Machine-learning estimates, not calculations

## β-Ga2O3 in C2/m, zirconium replacing a gallium atom beside fluorine at an oxygen site
ML-predicted HSE06 results
binding energy with pair and constituents neutral: -0.62 eV

## 4H-SiC, first-neighbour pair formed by substitutional Pt on the Si site and one Sc atom in place of a host Si atom
ML-predicted HSE06 results
binding energy of the complex formed via Pt_Si(0) + Sc_Si(0) → Pt_Si–Sc_Si(0): 0.57 eV

## wurtzite GaN, complex of cadmium replacing a gallium atom and a tantalum atom occupying a gallium site
estimated HSE06 results
binding energy (positive if they attract) (Cd_Ga(-1) + Ta_Ga(+1) → Cd_Ga–Ta_Ga(0)): 0.69 eV

## wurtzite ZnO, iron atom occupying a zinc site paired with a cobalt atom at an interstitial site
surrogate HSE06 results
neutral-state association energy: 0.22 eV

## monoclinic HfO2, Mo_Hf-H_i complex
ML-HSE06 results
binding energy for all-neutral constituents: 1.6 eV

## diamond cubic Si, single Si vacancy in the first coordination shell of the Cr_i defect
ML-HSE06 results
binding energy (positive if they attract) (v_Si(0) + Cr_i(+1) → v_Si–Cr_i(+1)): 2 eV

## zinc-blende InP, Ga_P-H_i complex
ML-estimated HSE06 results
pair binding energy at total charge +1: 0.83 eV

## bixbyite In2O3 in Ia-3, Hf_In-Be_i complex
surrogate HSE06 results
binding energy evaluated at mid-gap: -0.73 eV

## zinc-blende SiGe, nearest-neighbor pair of a vacant Si site and Be replacing a Si atom, an ordered alloy
estimated HSE06 results
charge-conserving binding energy for Be_Si(-2) + v_Si(-1) → Be_Si–v_Si(-3): -0.36 eV

## α-quartz SiO2, P at a site normally held by Si in the first coordination shell of the Sr-on-Si substitution
ML-predicted HSE06 results
fixed-charge binding energy (q = +2): 0.51 eV

## Si2N2O in Cmc21, nearest-neighbor pair of a Co atom at an interstitial site and Cd substituting for Si
ML-estimated HSE06 results
complex binding energy for total charge +1: 2.33 eV

## rutile TiO2, Al_Ti-Ni_i complex
surrogate HSE06 results
binding energy associated with Al_Ti(-1) + Ni_i(+1) → Al_Ti–Ni_i(0): 0.3 eV

## HfZrO4 in Pc, Al on the Hf sublattice and a single Sr atom replacing Hf on neighbouring sites, an ordered alloy
ML-estimated HSE06 results
binding energy (positive if they attract) (Fermi level at mid-gap): 0.09 eV

## α-Al2O3, Sr-on-Al substitution as a nearest neighbour of a single Sc atom replacing Al
ML-HSE06 results
binding energy (positive if they attract) (Sc_Al(0) + Sr_Al(-1) → Sc_Al–Sr_Al(-1)): 0.19 eV

## C in Fd-3m, nearest-neighbour pair of an extra Cl atom between lattice sites and a single F atom replacing C
ML-estimated HSE06 results
binding energy of the -1 complex: 5.93 eV

## wurtzite BeO, Li_Be-Cu_i complex
surrogate HSE06 results
binding energy associated with Li_Be(-1) + Cu_i(+1) → Li_Be–Cu_i(0): 1.12 eV

## ZrSiO4 in I41/amd, 1NN complex of Si at an interstitial site with a vacant O site
ML-predicted HSE06 results
energy gain upon v_O(0) + Si_i(-1) → v_O–Si_i(-1): 2.78 eV

## CaF2 in Fm-3m, nearest-neighbour configuration of S on the F sublattice and In at a site normally held by Ca
estimated HSE06 results
complex binding energy for total charge +2: 0.17 eV

## cuprite Cu2O, Cl_O substitutional defect and the Hf_Cu substitutional defect side by side
ML-estimated HSE06 results
binding energy (positive if they attract) (Cl_O(-1) + Hf_Cu(+1) → Cl_O–Hf_Cu(0)): 0.83 eV

## monoclinic ZrO2, C_Zr substitution paired with an extra, interstitial H atom
ML-estimated HSE06 results
energy lowering upon pairing, C_Zr(0) + H_i(+1) → C_Zr–H_i(+1): 1.32 eV

## crystalline InGaZnO4, with Ga and Zn ordered in rows, Al on Ga's site next to As on Ga's site
estimated HSE06 results
energy lowering upon pairing, Al_Ga(0) + As_Ga(+2) → Al_Ga–As_Ga(+2): 0.03 eV

## rutile GeO2, sulfur at an oxygen site beside barium on the germanium site
ML-estimated HSE06 results
neutral complex dissociation energy: 1.74 eV

## wurtzite AlN in P63mc, La at a site normally held by Al immediately neighbouring Ti at a site normally held by Al
ML-predicted HSE06 results
binding energy (positive if they attract) (La_Al(0) + Ti_Al(0) → La_Al–Ti_Al(0)): 0.2 eV

## 2H-MoS2 in P63/mmc, complex of Sc replacing a Mo atom and a Mo vacancy
ML-estimated HSE06 results
binding energy (positive if they attract) (Sc_Mo(-1) + v_Mo(0) → Sc_Mo–v_Mo(-1)): 1.1 eV